Estimates, from a fitted model

# ML-estimated forbidden gap [eV]
HfC2N4 = 3.5
Sb1.98Ni0.02S3 = 1.7
TaSe2Cl12 = 2.8
Tb7Mn6BSb2O29 = 2.0
Sr3RhSe7 = 1.0
Ba2.95Sr0.05Gd2P4S16 = 3.5
RbP2GaO7 = 6.3
TbAg3Te3 = 0.60